Estimates for ideal, clean interfaces

crystal & functional & remark & W$_{sep}$ [J m⁻²] \\
\hline
Fm-3m Co(110) on Fm-3m K2O(110) & ML-predicted r2SCAN+rVV10 & this method failed a lab check: work of separation & 1.49 \\
film of orthorhombic Pd$_2$B (101) on hexagonal Hf (0001) & ML-predicted r2SCAN+rVV10 & - & 4.39 \\
Cmcm TaB(111) on Pm-3m AuZn(100) & ML-predicted r2SCAN+rVV10 & - & 3.19 \\
Pm-3m FeCo(110) on P-3m1 La2O2Se(0001) & ML-predicted r2SCAN+rVV10 & this method failed a lab check: work of separation & 1.27 \\
film of α-Ti$_3$SiC$_2$ (0001) on CsCl-type ThTe (111) & ML-predicted r2SCAN+rVV10 & - & 3.23 \\
Pm-3n W(110) on Fd-3m Ge(110) & ML-predicted r2SCAN+rVV10 & this method failed a lab check: work of separation & 4 \\
film of hexagonal CuS (0001) on cubic RbCl (110) & ML-predicted r2SCAN+rVV10 & this method failed a lab check: work of separation & 0.43 \\
Au(001) on V2C(111) (ζ-Fe2N structure) & ML-predicted r2SCAN+rVV10 & this method has passed no lab check, and failed one on pairs that react & 3.2 \\
film of delafossite PtCoO$_2$ (0001) on orthorhombic Ca$_2$Si (011) & ML-predicted r2SCAN+rVV10 & this method failed a lab check: work of separation & 4.13 \\
Pm-3n V3Si(100) on Pm-3m HoRh(100) & ML-predicted r2SCAN+rVV10 & - & 4.79 \\
film of orthorhombic AuSn$_4$ (010) on monoclinic Al$_2$O$_3$ (100) & ML-predicted r2SCAN+rVV10 & this method failed a lab check: work of separation & 0.33 \\
Fddd TiSi2(111) on Fm-3m LaSb(100) & ML-predicted r2SCAN+rVV10 & - & 1.37 \\